At the ML-r2SCAN+rVV10 level, a tetragonal LiZn2InSe4(102) slab in I-42m shows a VBM depth below vacuum of 5.96 eV.